Estimated by a model fitted to DFT

Q: What does ML-predicted r2SCAN give for V<sub>Ca</sub>-mediated Ni<sub>Ca</sub> diffusion in cubic CaF<sub>2</sub> (calcium difluoride) (space group Fm-3m) (fluorite-type, charge state -2)?
A: The migration barrier is 1.9 eV.

Task: estimate the surrogate r2SCAN result for V<sub>Co</sub>-mediated Be<sub>Co</sub> diffusion in hexagonal Co (cobalt metal) (space group P6<sub>3</sub>/mmc) (hcp).
Answer: migration barrier 0.65 eV

Q: What does ML-predicted r2SCAN give for V<sub>Si</sub>-mediated S<sub>Si</sub> diffusion in hexagonal SiC (carborundum) (space group P6<sub>3</sub>mc) (4H, charge state 0)?
A: The migration barrier is 5.16 eV.

Q: What does ML-estimated HSE06 give for vanadium migration by the interstitial mechanism in ZnTe (space group F-43m) (zinc-blende, charge +2)?
A: The migration barrier is 1.33 eV.

Q: What does ML-predicted r2SCAN give for Se migration by the vacancy mechanism in Al2O3 (space group C2/m) (θ-phase, on O's site, paired with a vacancy of O, charge 0)?
A: The migration barrier is 4.16 eV.

Task: estimate the ML-estimated r2SCAN result for diffusion of interstitial In in monoclinic Ga<sub>2</sub>O<sub>3</sub> (gallium sesquioxide) (space group C2/m) (β-phase, charge state +1).
Answer: migration barrier 0.97 eV

Task: estimate the ML-r2SCAN result for V<sub>Si</sub>-mediated Ga<sub>Si</sub> diffusion in cubic CoSi<sub>2</sub> (cobalt disilicide) (space group Fm-3m) (fluorite-type).
Answer: migration barrier 1.92 eV

Task: estimate the estimated HSE06 result for diffusion of interstitial Br in tetragonal ZrSiO<sub>4</sub> (zirconium(IV) silicate) (space group I4<sub>1</sub>/amd) (zircon-type, charge state -1).
Answer: migration barrier 0.14 eV